Estimates, from a fitted model

For each compound: ML-estimated Young's modulus [GPa]; ML-estimated shear modulus [GPa]; ML-estimated formation enthalpy [eV/atom]
Ni2Mn1.23In0.77, 110 42 -0.24
Ni2 Sb2 Zn1 Zr1, 130 49 -0.60
O4 Sb1 Ti2, 130 49 -2.67
Eu1 Ga2 Ge2, 80 35 -0.48
Cu2Ga0.08Ti0.92Se3, 58 22 -0.70
Ca2 La1 S6 Ta1, 80 32 -1.97
Ca6 Cr2 N6 Sr1, 110 44 -1.04
Nb1 V1 W1, 180 67 -0.04
τ-Ni21Al2B6, 230 80 -0.32
Hf0.147Nb0.833Ti0.98V0.04C2, 480 200 -0.86
MnN4H10C4, 25 10 -0.11
Cr2 Cu9 Ga1, 150 53 0.03
TiMnNi2Sb2, 140 53 -0.47
Ta2Ir3, 350 140 -0.64
Na8SiO6, 69 28 -2.01
Ag9 Gd2 Mn3 P7, 100 37 -0.38
Gd1 Ho2 Nb1 O7, 190 78 -3.64
Br2 F30 Ga3 K11, 32 13 -2.58
B3 N1 Ti2 V2, 480 210 -1.13
Zr0.0416Nb0.7904B2, 517 210 -0.71
W4N, 350 140 -0.10
Sr6Sc6Se2S13, 90 34 -2.30
C5HfNbTaTiY, 400 170 -0.85
Ti0.6V0.4C, 480 200 -0.81
Al3.5Ni4PtZn1.5, 170 63 -0.64
Er0.667Yb0.667Lu0.667Si1.3Ge0.7O7, 190 70 -3.33
Ru0.04Ir0.96, 512 210 0.03
Cu2 Ga1 Mn1, 110 43 -0.12
C2 Hf3 Si1, 320 130 -0.99
Co2 Ge4 Mg1 Ni6 Tl7, 100 37 -0.05
Hf3Si0.27Ge0.73C2, 300 120 -0.98
Ti0.4Ir0.6B1.97, 410 170 -0.56